Properties predicted by machine learning for materials that may not exist (not calculations).

| Compound | Method | Remark | Ev(film) - Ev(substrate) [eV] |
|---|---|---|---|
| La₂Zr₂O₇(110) on top of KDyS₂(10-14) | ML-r²SCAN+rVV10 with HSE06 band edges | 4f levels left out | -1.81 |